A fitted model's guesses for real and hypothetical materials

Calculations on lithium replacing cadmium in orthorhombic Cd1 Cl1 Sb1 Se2 (Pnma) with ML-HSE (remark: further charges may be stable) yield a (0/-1) CTL above the VBM of 0.08 eV.
With ML-HSE, we obtain for C7H6CuIN4 (P-1) an estimated energy band gap of 2.61 eV.
Calculations on orthorhombic As1 Bi1 Se1 (Pnma) with ML-r2SCAN+rVV10 (remark: without LO-TO splitting) yield a maximum zone-center phonon frequency (no LO-TO splitting) of 232 cm^-1.
Calculations on hexagonal N1 Si1 (P6_3/mmc) with ML-r²SCAN yield a CBM effective mass of 0.55 m0.
Calculations on SnNi3Al2 (P4/mmm) with ML-r²SCAN yield a plasma frequency of 5.95 eV.
Calculations on a (111)-oriented tetragonal Cs1 O1 Se2 Ti2 surface (P4/mmm) with ML-r²SCAN yield a work function φ of 2.92 eV.
With ML-r²SCAN, we obtain for a (001)-oriented tetragonal Bi1 Ca1 Zr2 surface (I-4) a work function φ of 2.99 eV.
With ML-HSE06 with spin–orbit coupling, we obtain for the GaSb/In0.25Al0.75As0.1875Sb0.8125 heterojunction, strained to GaSb (001) (remark: this method failed a lab check) a CBO (In0.25Al0.75As0.1875Sb0.8125 relative to GaSb) of 0.44 eV.